InGaAs (In content 75%)/InAlAs (In content 50%) grown on GaAs(001) by ML-HSE06+SOC (remark: this method failed a lab check) => CBO (In0.5Al0.5As − In0.75Ga0.25As) 0.67 eV
Si5GeSe8 (space group F-43m) by ML-HSE06 hybrid DFT => electronic part of the relative permittivity (εel) 8.6
Cs4PbBr6 (space group R-3c) by ML-r2SCAN and r2SCAN+rVV10 => static dielectric constant κ 7.1
eulytite-type Bi4Ge3O12(100) on pyrochlore Ca2Nb2O7(110), coincidence cell 2 by ML-r2SCAN+rVV10 with HSE06 band edges => VBO (Bi4Ge3O12 − Ca2Nb2O7) -1.09 eV
triclinic Ca3Ag5P3Rh2Au (space group #1), migration of the P vacancy, path: the easiest by ML-r2SCAN on a learned potential's paths => migration energy 1.30 eV
cubic TiGa3 (space group #221) by ML-r2SCAN meta-GGA => ρ(300 K) 17.2 uOhm cm
rhombohedral Nd6PbO12(3-2-12) surface (space group #148) by ML-r2SCAN meta-GGA => WF 5.51 eV
a-Pb0.59B0.27Sr0.14Ox by ML-r2SCAN meta-GGA (remark: a learned potential made the glass) => DC dielectric constant 16.1